Estimated by a model fitted to DFT

ML-predicted HSE06 predicts that a complex of Lu in place of one Hf atom and Lu replacing a Hf atom in polar orthorhombic HfO2 has a binding energy for Lu_Hf(-1) + Lu_Hf(-1) → Lu_Hf–Lu_Hf(-2) of -0.15 eV. surrogate HSE06 gives P on the Zr sublattice as a nearest neighbour of Si occupying one Zr site in m-ZrO2 (remark: shallow levels aren't counted) a +3/+2 ionization level above the VBM of 0.21 eV. ML-predicted HSE06 predicts that beryllium replacing an aluminum atom paired with rhenium on the aluminum site in α-Al2O3 has a binding energy (attraction positive) for Be_Al(-1) + Re_Al(+2) → Be_Al–Re_Al(+1) of 1.24 eV. estimated r2SCAN predicts that Re on Si moving with a neighbouring V_Si in charge state 0 in SiC (4H) has a rate-limiting migration barrier of 4.37 eV.